Machine-learning estimates for known or invented materials (not simulated directly):

Crystal & Space group & Theory & Electron effective mass [m0] \\
\hline
triclinic Ba₃EuBr₄F₄ & P1̄ & ML-r2SCAN+rVV10 & 0.6 \\
monoclinic Ca₆BiP₃ & P2₁/m & ML-r2SCAN+rVV10 & 0.6 \\
rhombohedral Cs₃Bi₃ZrS₈ & R3̄m & ML-r2SCAN+rVV10 & 0.4 \\
ZnBeTe2 & Pmc21 & ML-r2SCAN+rVV10 & 0.4 \\
tetragonal Li₂MgBr₄ & I4/mmm & ML-r2SCAN+rVV10 & 0.4 \\
Na3Ba2UO6 & C2/m & ML-r2SCAN+U & 3 \\
monoclinic AgRuO₄F & C2/m & ML-r²SCAN & 3 \\
triclinic BaCaO₂ & P1̄ & ML-r²SCAN & 0.7 \\